A fitted model's guesses for materials that may not exist

Sr₂ScGaO₅ (space group Cmc2₁, orthorhombic); ML-r2SCAN shifted to the HSE06 gap; refractive index at 589 nm for light polarized along c: 1.90
SrTi4(PO4)6 (space group R-3); ML-r2SCAN shifted to the HSE06 gap; long-wavelength refractive index: 1.82
As₃H₃₃C₂₁S₁₅O₅ (space group C2/c, monoclinic); ML-r2SCAN + SOC; electronic band gap at the r2SCAN+SOC level: 2.20 eV
Cs2MoOCl5 (space group I4mm); ML-r2SCAN+U+rVV10; energy offset ΔE to the next same-spin valence band: 0.291 eV
Cu₃IrPdAuZn₃ (space group P6̄, hexagonal); ML-r²SCAN; lowest volume plasmon energy E_p: 13.1 eV
HfIn₇Cu₂Sn₂ (space group P4/mmm, tetragonal); ML-r²SCAN; C44: 20.9 GPa
Mg₄Ni₂N (space group Fd3̄m, cubic); ML-r²SCAN; mean imaginary part of the interband dielectric function from 800 to 2500 nm: 31.8
Sr₃Cu₂Fe₂O₅S₂ (space group I4/mmm, tetragonal); ML-r2SCAN and PBEsol+U; ε_0 − ε_∞: 18.4
Y₂NCl₃ (space group Ibam, orthorhombic); ML-HSE; Δn: 0.075
FeTlTeSe6 (space group P42nm); ML-r2SCAN+U; c-axis hole mass m_h,c: 1.62 m_0
Mg₂Ge (space group P6̄2m, hexagonal); ML-r²SCAN; C11: 115 GPa
Y₆ErS₄ (space group Cmcm, orthorhombic); ML-r²SCAN; E-modulus: 104 GPa